Estimates, from a fitted model

For each compound: ML-estimated direct gap [eV]; ML-estimated θ_D [K]; ML-estimated volume per atom [Å³]
ZnSi$_3$Ag$_2$Pd$_2$Se$_{10}$ | 1.88 198 24
In$_7$KS$_{11}$ | 2.63 236 23
Se2TaN3 [C2/c] | 1.58 234 17.2
La$_{1.43}$Bi$_{0.57}$S$_3$ | 1.80 261 24
VCuSe$_2$ | 0.64 236 18.0
SbH5 [P21/c] | 5.31 178 15.2
GeS0.18Se0.82 | 1.25 229 22
AgBiBr4 | 2.75 117 31
GeTe$_{0.9}$Se$_{0.1}$ | 0.35 214 27
SnIn$_{5.88}$As$_{0.12}$Se$_{10}$ | 1.78 180 28
MnTlAsSe$_4$ | 1.26 149 26
Nb3Ag13Se14 | 1.85 155 25
GeS$_{0.08}$Se$_{0.92}$ [No. 62] | 1.23 224 23
Ni$_{0.8}$V$_{0.2}$WO$_4$ | 2.39 427 10.8
Pt$_2$Ca$_{10}$Ba$_3$N$_{10}$ | 1.59 328 19.0
Ho$_{1.9}$Dy$_{0.1}$S$_3$ | 2.31 285 22
Sn0.5Ge0.5S | 1.46 240 23
In$_{0.17}$Sn$_{0.83}$S [No. 62] | 1.42 218 24
VNO [No. 14] | 1.91 560 11.0
SbSeH | 1.73 169 23
Ag$_3$TaSe$_4$ | 2.59 141 28
PtSrO$_3$ | 2.13 356 12.4
I$_2$O$_7$ | 3.20 275 14.4
Be$_3$MgZrN$_4$ | 3.30 860 9.1